Machine-learning estimates, not calculations

When the Sc5Ge3(10-10) [P63/mcm]/Ti3AlN(110) [Pm-3m] interface is calculated with ML-predicted r²SCAN+rVV10, the W_sep is 3.43 J/m2.

When the Nb2AlC(0001) [P63/mmc]/NaMgF3(010) [Pnma] interface is calculated with ML-predicted r²SCAN+rVV10 (remark: this method failed a lab check: work of separation), the W_sep is 0.97 J/m2.

We ran ML-predicted r²SCAN+rVV10 on the SrTl(100) [Pm-3m]/NaBiO3(0001) [R-3] interface (remark: this method failed a lab check: work of separation) and found that its W_sep is 3.99 J/m2.

When Zn(0001) on a WO3(010) substrate is calculated with ML-predicted r²SCAN+rVV10 (remark: this method failed a lab check: a work of adhesion's change between two substrates), the W_sep is 0.58 J/m2.